{"compound": "SrPd2As", "space_group": "Pmmn", "method": "ML-DFT-r2SCAN", "shear modulus [GPa]": 24}
{"compound": "rhombohedral Ba11Fe6O8(AsO3)2(AsO4)6", "space_group": "R-3m", "method": "ML-r²SCAN+U", "shear modulus [GPa]": 43}
{"compound": "rhombohedral CoInS3", "space_group": "R3m", "method": "ML-r²SCAN+rVV10", "shear modulus [GPa]": 28}
{"compound": "orthorhombic (ClSeF2)(PF6)", "space_group": "Pna21", "method": "ML-r²SCAN+rVV10", "shear modulus [GPa]": 7}
{"compound": "AgGeO(OK)3", "space_group": "R-3", "method": "ML-r²SCAN+rVV10", "shear modulus [GPa]": 18}
{"compound": "ZrTa4S", "space_group": "P4/nmm", "method": "ML-DFT-r2SCAN", "shear modulus [GPa]": 55}
{"compound": "monoclinic ordered Ba0.75Sr0.25Al2SiO6", "space_group": "C2/c", "method": "ML-r²SCAN+rVV10", "shear modulus [GPa]": 45}
{"compound": "rhombohedral KBa2InTe3", "space_group": "R3m", "method": "ML-r²SCAN+rVV10", "shear modulus [GPa]": 10}